Neither calculated nor measured, every value below is a machine-learned model's estimate of what the named method would find. Some random noise has been added.

Q: What is the surrogate HSE06 binding energy (cost of moving the two defects far apart, all species neutral) for bixbyite Y2O3 with Mo substituting for Y sitting right next to the N-on-O substitution? A: about 2.2 eV.
The surrogate HSE06 data give the binding energy (separated minus paired, all defects neutral) for a vacancy on the Al sublattice in rhombohedral LaAlO3 after capturing the Co interstitial as 8.00 eV.
In this work, the pairing energy (isolated neutral defects minus neutral pair, positive if bound) for Pd at a site normally held by Y and C at a site normally held by Y on neighbouring sites in Y2O3 at the surrogate HSE06 level is about 2.5 eV.
Going by surrogate HSE06, the defect-pair binding energy for β-Si3N4 containing Y on the Si sublattice and the Li interstitial as nearest neighbours (remark: all defects neutral) should be 4.4 eV.
The surrogate HSE06 functional places the pair binding energy (neutral charge states, negative if unbound) for a single F atom replacing C and an interstitial Li atom in adjacent positions in the 4H-SiC lattice at 1.3 eV.
For interstitial Co next to Ta on the Zr sublattice in zircon, ZrSiO4 (remark: all defects neutral), we find the surrogate HSE06 binding energy to be about 0.49 eV.
The predicted pair binding energy (energy of the isolated neutral defects minus that of the neutral pair) for the Ge_Mo substitutional defect adjacent to Si occupying one Se site in monolayer MoSe2, using surrogate HSE06, is 1.72 eV.
The surrogate HSE06 prediction for the binding energy (cost of moving the two defects far apart, all species neutral) of a pair of adjacent defects in La2O3 (P-3m1) comprising the Nb_i defect and an extra Zn atom between lattice sites is about 0.9 eV.
For the product of the Li interstitial falling into a vacancy left by a missing C atom in SiC (F-43m), the surrogate HSE06 binding energy (neutral pair relative to its separate neutral parts, positive if bound) is about 1.3 eV.
For the neutral binding energy (referenced to the two isolated neutral defects, positive if pairing is favoured) of W substituting for Ca adjacent to Li at an interstitial site in fluorite CaF2, surrogate HSE06 yields 0.5 eV.
Modelling the nearest-neighbour pair of a single Au interstitial and the V_Al defect in AlAs (F-43m) with surrogate HSE06, one finds that the pair stabilization energy (energy saved by combining two neutral defects into a neutral complex) is 3.3 eV.
With the surrogate HSE06 functional, the neutral binding energy (referenced to the two isolated neutral defects, positive if pairing is favoured) for a defect pair in BeO with the Br_O substitutional defect next to one Pd atom in an interstitial position works out to 0.3 eV.
The entry for a single Ce vacancy immediately neighbouring Se occupying one O site in fluorite CeO2 records the surrogate HSE06 pair stabilization energy (energy saved by combining two neutral defects into a neutral complex) as about 3.50 eV.
For a single Te atom replacing O paired with Sc at an interstitial site at nearest-neighbour distance in anatase TiO2 (remark: all defects neutral), we find the surrogate HSE06 defect-pair binding energy to be about 0.9 eV.
Surrogate HSE06 pairing energy (isolated neutral defects minus neutral pair, positive if bound) for one vanadium atom in place of a host Ga atom as a nearest neighbour of the Sb-on-In substitution in InGaAs2: 0.58 eV.
